Approximate values from a learned model for possibly hypothetical materials

ML-hybrid DFT (HSE06) run on triclinic BiAsS3 [P1], point defect H_i (remark: further charges may be stable) finished: trap level E_t − E_v (+1/0) = 1.60 eV
ML-hybrid DFT (HSE06) run on tetragonal Mn2BeAs2 [I-42m], point defect V_As (remark: further charges may be stable) finished: trap level E_t − E_v (+1/0) = 0.77 eV
ML-r²SCAN+rVV10 with HSE06 band edges run on monoclinic BiSbTe3 [P2_1/m], point defect I_Te (remark: further charges may be stable) finished: trap level E_t − E_v (+1/0) = 0.75 eV
ML-r²SCAN+rVV10 with HSE06 band edges run on hexagonal BeZn10HgSe12 [P6/mmm], point defect Se_Zn (remark: further charges may be stable) finished: trap level E_t − E_v (+1/0) = 0.42 eV
ML-hybrid DFT (HSE06) run on cubic InP [F-43m], point defect In_i (remark: further charges may be stable) finished: trap level E_t − E_v (+1/0) = 1.42 eV
ML-hybrid DFT (HSE06) run on orthorhombic Hg2SiO4 [Fddd], point defect V_Si (remark: further charges may be stable) finished: trap level E_t − E_v (+1/0) = 1.47 eV
ML-hybrid DFT (HSE06) run on rhombohedral Li3Tl(NO3)4 [R32], point defect V_O (remark: further charges may be stable) finished: trap level E_t − E_v (+1/0) = 1.07 eV
ML-DD-RSH-CAM run on monoclinic C14H19BO4 [P2_1], point defect Hf_B (remark: further charges may be stable) finished: trap level E_t − E_v (+1/0) = 4.32 eV